Interstitial O in CaSnO3 (I4/mcm) was studied in ML-r2SCAN with HSE06 band edges (remark: further charges may be stable), where its charge-state transition level (+/0) referenced to the VBM equals 0.9 eV. the LaPd5/6H-SiC(0001) interface was studied in ML-r2SCAN meta-GGA, where its γ_int equals 0.7 J/m². orthorhombic MoSiO3 (Pmma, No. 51) was studied in ML-r2SCAN+U, where its ΔHf equals -2.3 eV/atom. Within ML-r2SCAN meta-GGA, TlCo(PO4)(OH) (P-1) is found to have an elastic shear modulus of 21 GPa.